Q: What does ML-HSE06+SOC give for AlAs0.6875P0.3125/In0.125Ga0.875As on a (001) GaAs substrate (remark: this method failed a lab check)?
A: The valence band step from In0.125Ga0.875As to AlAs0.6875P0.3125 is -0.75 eV.

Q: What does ML-r²SCAN give for AlGaAs2(110) surface [I-42d, no. 122] (from the bulk band edges)?
A: The ionization potential (IP) is 5.38 eV.

Task: estimate the ML model of the study of a defect (r²SCAN, against HSE06's band edges) result for a missing Ag atom in AgScCaBaTe6 [P21, no. 4] (remark: further charges may be stable).
Answer: mid-gap defect formation energy in the most favourable chemical-potential limit 0.11 eV

Task: estimate the ML-r²SCAN result for Mo2NaK3O8 [C2/c, no. 15].
Answer: CBM effective mass 6.1 m0

Task: estimate the ML-r²SCAN+rVV10 result for 1L-HfS2 on a zirconium(0001) electrode.
Answer: unrelaxed separation energy per unit area 2.89 J m⁻²

Task: estimate the ML-r²SCAN result for a Zr2Ni/InGaP2(001) stack.
Answer: energy per unit interface area -1.18 J m⁻²

Q: What does ML-r²SCAN+U+rVV10 give for the (10-14) surface of CsScO2 [R-3m]?
A: The ionization potential (IP) is 3.34 eV.

Task: estimate the ML-r²SCAN with hybrid band edges result for a Tm0.7La0.3O1.29N0.14 gate dielectric on germanium (remark: a learned potential made the glass; this method failed a lab check; 4f levels left out).
Answer: conduction-edge offset (Tm0.7La0.3O1.29N0.14 relative to Ge) 2.39 eV

Task: estimate the ML model of a learned potential result for melt-quenched amorphous Ge–Si–Se–S (30 at.% Ge, 14 at.% Si, 52 at.% Se and 4 at.% S).
Answer: density (d) 3.97 g/cc

Q: What does ML-r²SCAN give for an isolated Mo solute atom in Sn [Fd-3m, no. 227]?
A: The dissolution energy from the elemental solute is 3.20 eV.

Q: What does ML-r²SCAN give for TaRu2Ca2 [Immm, no. 71]?
A: The B0 is 87 GPa.

Q: What does ML-r²SCAN+rVV10 give for the (201) surface of CsNaAg4Bi2S6 [P-42m]?
A: The ionization potential (IP) is 4.55 eV.

Q: What does ML-r²SCAN+rVV10 with HSE06 band edges give for a substitutional Cl impurity at the S site in Cu2LiAsS4 [I-42m, no. 121] (in the growth limit that most favours this defect) (remark: further charges may be stable)?
A: The formation energy ΔEf with the Fermi level at the center of the bandgap is 1.30 eV.

Q: What does ML-HSE06 give for Mg4CaF10 [P2/c]?
A: The high-frequency dielectric constant is 1.97.

Q: What does ML-r²SCAN+rVV10 with HSE06 band edges give for t-ZrO2(001) on SrN6(011)?
A: The valence band step from SrN6 to ZrO2 is -1.13 eV.

Q: What does ML-r²SCAN+rVV10 give for PuTl2Br2Cl4 [C2/m, no. 12]?
A: The hole effective mass is 2.61 m0.